A (110)-oriented surface of orthorhombic NbAs2 (niobium diarsenide) (Pnnm) was studied in an ML model of the study of adsorption in HSE06 (starting from r²SCAN's structures), where its adsorption energy of O by HSE06 equals 0.14 eV.